| formula | symmetry | system | theory | result |
|---|---|---|---|---|
| Ga₆Ca₇Si₂S₂₀ | P1̄ | - | ML-r2SCAN | wavenumber of the most intense infrared band 432 1/cm |
| SnMnMg₂K₂Te₆ | C2/c | - | ML-r²SCAN+rVV10 shifted to the HSE06 gap | α_direct at λ = 589 nm 11.7 per μm |
| YCaSi | P2₁3 | - | ML-r2SCAN | small-sphere absorption in water over the 400–700 nm range 16.4 μm²/μm³ |
| InNb₃Ti₄ | P4/mmm | neutral Ti vacancy (V_Ti) | ML-r2SCAN | change in net magnetic moment per vacancy 1.493 μB |